ML-r²SCAN predicts that Tl3PuF7 (space group Cmcm) has a hole effective mass m_p* of 4.8 m_e.
ML-r²SCAN gives SrGdGe4N7 (space group P63mc) a hole effective mass m_p* of 2.15 m_e.
ML-r2SCAN+rVV10 predicts that C17H13BrClNO (space group P-1) has a hole effective mass m_p* of 8.8 m_e.
ML-r2SCAN+rVV10, averaged at 300 K, over all directions predicts that SrAlSbO (space group P63mc) has an avg. m_h* of 0.51 m_e.
ML-r2SCAN+rVV10 gives NaBiOS (space group R3m) a hole effective mass m_p* of 1.17 m_e.
ML-r2SCAN+rVV10 gives Se12H9ClFPO3 (space group P-1) a hole effective mass m_p* of 4.5 m_e.
ML-r2SCAN, averaged at 300 K, over all directions gives Sb3Al5O12 (space group P21/c) an avg. m_h* of 3.18 m_e.
ML-r2SCAN+rVV10 predicts that MgPuCl6 (space group Pbam) has a hole effective mass m_p* of 4.4 m_e.